Estimates for ideal, clean interfaces

## hexagonal Si3N4 (0001) covered by rhombohedral GeSb2Te4 (0001)
ML-predicted r2SCAN+rVV10 results
work of separation: 1 J/m^2

## hexagonal Pt2Si3 (0001) covered by hexagonal Tc (10-11)
ML-predicted r2SCAN+rVV10 results
work of separation: 3.9 J/m^2

## cubic BaSnO3 (100) covered by cubic V (110)
ML-predicted r2SCAN+rVV10 results
remark: this method failed a lab check: work of separation
work of separation: 4 J/m^2

## rhombohedral CaPtF6 (01-12) covered by trigonal TiS2 (0001)
ML-predicted r2SCAN+rVV10 results
work of separation: 0.2 J/m^2

## tetragonal SnO2 (100) covered by monoclinic MoO2 (10-1)
ML-predicted r2SCAN+rVV10 results
remark: this method failed a lab check: work of separation
work of separation: 2.7 J/m^2

## tetragonal MnIr (112) covered by orthorhombic ZrSi2 (001)
ML-predicted r2SCAN+rVV10 results
work of separation: 3.6 J/m^2

## tetragonal BaWO4 (001) covered by orthorhombic Y3Ge5 (001)
ML-predicted r2SCAN+rVV10 results
remark: this method failed a lab check: work of separation
work of separation: 0.7 J/m^2

## monoclinic XeF4 (10-2) covered by orthorhombic SrSnO3 (010)
ML-predicted r2SCAN+rVV10 results
work of separation: 0.8 J/m^2

## Fm-3m Th(111) on Cmcm FeAl6(001)
ML-predicted r2SCAN+rVV10 results
work of separation: 2.8 J/m^2

## Fm-3m MgSe(100) on Pm-3m SrTiO3(110)
ML-predicted r2SCAN+rVV10 results
work of separation: 0.9 J/m^2

## tetragonal Sr2Nb5O9 (001) covered by cubic Co (111)
ML-predicted r2SCAN+rVV10 results
work of separation: 1.9 J/m^2

## hexagonal Nb5N6 (0001) covered by cubic NbRh3 (111)
ML-predicted r2SCAN+rVV10 results
work of separation: 3 J/m^2

## P42/nmc ZrO2(001) on R-3m SrCeN2(10-14)
ML-predicted r2SCAN+rVV10 results
work of separation: 1.5 J/m^2

## hexagonal CdSe (0001)B covered by cubic InTe (111)
ML-predicted r2SCAN+rVV10 results
remark: this method failed a lab check: work of separation
work of separation: 0.7 J/m^2

## cubic FeCo (110) covered by cubic Ta (111)
ML-predicted r2SCAN+rVV10 results
work of separation: 4.3 J/m^2

## cubic Pd (100) covered by hexagonal HfB2 (0001)
ML-predicted r2SCAN+rVV10 results
work of separation: 6 J/m^2

## tetragonal CrO2 (110) covered by cubic Ta (110)
ML-predicted r2SCAN+rVV10 results
work of separation: 3.9 J/m^2

## rhombohedral NdAlO3 (10-11) covered by trigonal PbSb2O6 (11-20)
ML-predicted r2SCAN+rVV10 results
work of separation: 1.8 J/m^2

## hexagonal YSi2 (11-20) covered by cubic Nb3Al2C (110)
ML-predicted r2SCAN+rVV10 results
work of separation: 2.7 J/m^2

## P42/mnm RuO2(110) on C2/m Sc2Si2O7(010)
ML-predicted r2SCAN+rVV10 results
remark: this method failed a lab check: work of separation
work of separation: 1 J/m^2

## Fm-3m HfO2(111) on P42/mnm ZnF2(110)
ML-predicted r2SCAN+rVV10 results
work of separation: 1.1 J/m^2

## hexagonal Zr2InN (10-10) covered by trigonal SiTe2 (10-10)
ML-predicted r2SCAN+rVV10 results
work of separation: 1.4 J/m^2

## TiAl (101)/orthorhombic perovskite-type CaTiO3 (001) stack
ML-predicted r2SCAN+rVV10 results
remark: this method failed a lab check: a work of adhesion's change between two substrates
work of separation: 1.9 J/m^2

## monoclinic InNbO4 (110) covered by cubic YRh2 (110)
ML-predicted r2SCAN+rVV10 results
remark: this method failed a lab check: work of separation
work of separation: 3 J/m^2

## cubic Ta (110) covered by cubic Co2MnSi (111)
ML-predicted r2SCAN+rVV10 results
work of separation: 4.9 J/m^2

## cubic SrTiO3 (110) covered by orthorhombic PrScO3 (100)
ML-predicted r2SCAN+rVV10 results
work of separation: 2.8 J/m^2

## P63/mmc Os(0001) on I4/mcm W2B(001)
ML-predicted r2SCAN+rVV10 results
work of separation: 6.3 J/m^2

## Pd (111)/zircon-type YVO4 (110) stack
ML-predicted r2SCAN+rVV10 results
remark: this method failed a lab check: a work of adhesion's change between two substrates
work of separation: 0.9 J/m^2

## orthorhombic Cu3PSe4 (110) covered by rhombohedral RbDyS2 (10-11)
ML-predicted r2SCAN+rVV10 results
work of separation: 0.5 J/m^2

## Fm-3m Pt(111) on Pnma BaBr2(001)
ML-predicted r2SCAN+rVV10 results
remark: this method failed a lab check: work of separation
work of separation: 0.8 J/m^2

## Fm-3m ScS(100) on Pm-3m TmIn3(110)
ML-predicted r2SCAN+rVV10 results
work of separation: 1 J/m^2

## hexagonal GaS (0001) covered by cubic Rb2O (111)
ML-predicted r2SCAN+rVV10 results
work of separation: 0.3 J/m^2